Estimates for ideal, clean interfaces

monoclinic LiTa3O8(110) deposited on orthorhombic zirconia(110) by surrogate r2SCAN+rVV10 -> work per unit area to separate the interface into two free surfaces 1.12 J/m2
orthorhombic Hf3AlN(001) deposited on tetragonal dicobalt boride (101) by surrogate r2SCAN+rVV10 -> work per unit area to separate the interface into two free surfaces 4.31 J/m2
Fm-3m Pb(100) on R32 Ni3Se2(10-11) by surrogate r2SCAN+rVV10 -> work per unit area to separate the interface into two free surfaces 0.87 J/m2
cubic lithium(100) deposited on cubic carbon(100) by surrogate r2SCAN+rVV10 (remark: this method failed a lab check: work of separation) -> work per unit area to separate the interface into two free surfaces 3.42 J/m2
I4/mmm MoSi2(001) on P63/mmc MoS2(0001) by surrogate r2SCAN+rVV10 (remark: this method failed a lab check: work of separation) -> work per unit area to separate the interface into two free surfaces 0.5 J/m2
F-43m SiC(100) on I-42d CdSnAs2(100) by surrogate r2SCAN+rVV10 -> work per unit area to separate the interface into two free surfaces 3.33 J/m2
tetragonal NbPd3(112) deposited on trigonal titanium ditelluride (0001) by surrogate r2SCAN+rVV10 -> work per unit area to separate the interface into two free surfaces 1.56 J/m2
cubic barium stannate (110) deposited on cubic ScNiSb(110) by surrogate r2SCAN+rVV10 -> work per unit area to separate the interface into two free surfaces 2.56 J/m2
indium monoselenide (0001) [P-6m2] deposited on hexagonal cadmium sulfide (0001)A by surrogate r2SCAN+rVV10 -> work per unit area to separate the interface into two free surfaces 0.28 J/m2
Cmcm TaB(111) on F-43m CdTe(110) by surrogate r2SCAN+rVV10 (remark: this method failed a lab check: work of separation) -> work per unit area to separate the interface into two free surfaces 1.3 J/m2
P63/mmc Co(10-10) on Cmcm ZrGe2(021) by surrogate r2SCAN+rVV10 -> work per unit area to separate the interface into two free surfaces 2.88 J/m2
Fm-3m Pt(111) on I4/mcm Ta5Ge3(101) by surrogate r2SCAN+rVV10 -> work per unit area to separate the interface into two free surfaces 5.35 J/m2
rhombohedral bismuth(0001) deposited on tetragonal copper cadmium tin sulfide (001) by surrogate r2SCAN+rVV10 (remark: this method failed a lab check: work of separation) -> work per unit area to separate the interface into two free surfaces 0.42 J/m2
hexagonal zirconium monotelluride (10-11) deposited on orthorhombic cadmium uranate (010) by surrogate r2SCAN+rVV10 (remark: this method failed a lab check: work of separation) -> work per unit area to separate the interface into two free surfaces 2.44 J/m2
tetragonal yttrium disilicide (001) deposited on tetragonal TaRu(111) by surrogate r2SCAN+rVV10 -> work per unit area to separate the interface into two free surfaces 4.51 J/m2
R-3m Ti8C5(01-12) on Cmcm ScGe2(010) by surrogate r2SCAN+rVV10 -> work per unit area to separate the interface into two free surfaces 2.75 J/m2
Pm-3m TbHg(111) on Fm-3m Mg2Ge(110) by surrogate r2SCAN+rVV10 (remark: this method failed a lab check: work of separation) -> work per unit area to separate the interface into two free surfaces 1.75 J/m2
cubic TbZn(110) deposited on cubic potassium oxide (111) by surrogate r2SCAN+rVV10 (remark: this method failed a lab check: work of separation) -> work per unit area to separate the interface into two free surfaces 0.87 J/m2
tetragonal lanthanum fluorosulfide (101) deposited on tetragonal AlInAs2(100) [zincblende (110)] by surrogate r2SCAN+rVV10 -> work per unit area to separate the interface into two free surfaces 0.99 J/m2
cubic HfW2(110) deposited on orthorhombic hafnium monosilicide (110) by surrogate r2SCAN+rVV10 -> work per unit area to separate the interface into two free surfaces 4.87 J/m2
orthorhombic silver(III) oxide (010) deposited on cubic magnesium indium sulfide (100) by surrogate r2SCAN+rVV10 -> work per unit area to separate the interface into two free surfaces 2.18 J/m2
cubic copper disulfide (100) deposited on cubic iridium(111) by surrogate r2SCAN+rVV10 -> work per unit area to separate the interface into two free surfaces 2.09 J/m2
monoclinic Ba2Bi2O5(100) deposited on orthorhombic indium monosulfide (100) by surrogate r2SCAN+rVV10 -> work per unit area to separate the interface into two free surfaces 0.42 J/m2
cubic calcium(111) deposited on cubic niobium monoxide (110) by surrogate r2SCAN+rVV10 -> work per unit area to separate the interface into two free surfaces 1.75 J/m2
Fm-3m YSb(100) on Fd-3m YNi2(111) by surrogate r2SCAN+rVV10 -> work per unit area to separate the interface into two free surfaces 1.95 J/m2
hexagonal titanium aluminum carbide 312 (0001) deposited on tetragonal TiGa3(112) by surrogate r2SCAN+rVV10 -> work per unit area to separate the interface into two free surfaces 3.77 J/m2
thallium(0001) on hafnium nitride (001) by surrogate r2SCAN+rVV10 (remark: this method has passed no lab check, and failed one on pairs that react) -> reversible work per unit area to separate the interface into two free surfaces 1.44 J/m2
Fd-3m LiGa(111) on Fd-3m MgCu2(111) by surrogate r2SCAN+rVV10 -> work per unit area to separate the interface into two free surfaces 1.93 J/m2
Immm LiC(101) on P-3m1 MgBr2(0001) by surrogate r2SCAN+rVV10 -> work per unit area to separate the interface into two free surfaces 0.24 J/m2
Fm-3m Al(100) on I-42d CuAlTe2(001) by surrogate r2SCAN+rVV10 (remark: this method failed a lab check: work of separation) -> work per unit area to separate the interface into two free surfaces 0.87 J/m2
tetragonal zirconium silicon sulfide (001) deposited on trigonal Ti6O(0001) by surrogate r2SCAN+rVV10 -> work per unit area to separate the interface into two free surfaces 3.08 J/m2
orthorhombic nickel monoboride (111) deposited on tetragonal bismuth oxybromide (001) by surrogate r2SCAN+rVV10 (remark: this method failed a lab check: work of separation) -> work per unit area to separate the interface into two free surfaces 0.31 J/m2